Machine-learning estimates, not calculations

tetragonal In (001)/orthorhombic Bi₂S₃ (100) junction by ML-estimated r2SCAN+rVV10 (remark: this method failed a lab check: work of separation) -> W_sep 0.5 J/m^2
monoclinic V₂O₅ (001)/hexagonal WS₂ (0001) junction by ML-estimated r2SCAN+rVV10 -> W_sep 0.2 J/m^2
cubic BaNbO₃ (110)/tetragonal Si₃Ge (110) [diamond structure (100)] junction by ML-estimated r2SCAN+rVV10 (remark: this method failed a lab check: work of separation) -> W_sep 1.3 J/m^2
R3m NiS(11-20) on Fm-3m SnTe(100) by ML-estimated r2SCAN+rVV10 (remark: this method failed a lab check: work of separation) -> W_sep 0.6 J/m^2